Estimated by a model fitted to DFT

With ML-r2SCAN+rVV10, we obtain for Na(110) on MoC(10−11) (tungsten carbide structure) (remark: this method has passed no lab check, and failed one on pairs that react) a reversible work per unit area to separate the interface into two free surfaces of 1.32 J m-2.
Calculations on P42/nmc HfO2(101) on Fm-3m LaN(100) with ML-r2SCAN+rVV10 yield a work per unit area to separate the interface into two free surfaces of 1.02 J m-2.
With ML-r2SCAN+rVV10, we obtain for CdSe(10-10) [P63mc] on top of MnTe(0001) [P63/mmc] a work per unit area to separate the interface into two free surfaces of 0.69 J m-2.
With ML-r2SCAN+rVV10, we obtain for CeO2(111) [Fm-3m] on top of Ga3PO7(11-20) [R3m] a work per unit area to separate the interface into two free surfaces of 1.4 J m-2.